{"formula": "triclinic Rb2TlGaS4", "sg": "P-1", "xc": "ML-r2SCAN, over all directions", "conduction-band effective mass [mₑ]": 0.49}
{"formula": "cubic MnPdGe", "sg": "Im-3m", "xc": "ML-r²SCAN", "compression modulus [GPa]": 115}
{"formula": "Ca2HfO4", "sg": "Pbam", "case": "Li on Ca's site", "xc": "ML-r2SCAN with HSE06 band edges", "remark": "further charges may be stable", "acceptor ionization energy (0/1-) [eV]": 0.98}
{"formula": "junction between In0.375Ga0.625As0.4375Sb0.5625 and HgSe, (001) orientation, at the in-plane lattice constant of InAs", "xc": "ML-HSE06+SOC", "remark": "this method failed a lab check", "conduction-band edge of HgSe above that of In0.375Ga0.625As0.4375Sb0.5625 [eV]": -0.82}